Estimates from a network trained on simulations for known or invented materials (not calculations):

* rhombohedral LaCd3PSe3 (R3m): ML-HSE06 estimated band gap 1.8 eV
* CsAl6O2N5 (I-42m): ML-HSE06 estimated band gap 4.4 eV
* ScSe2S (P21/m): ML-HSE06 estimated band gap 0.0 eV
* orthorhombic Bi2MnSnS6 (Pmn21): ML-HSE06 estimated band gap 1.2 eV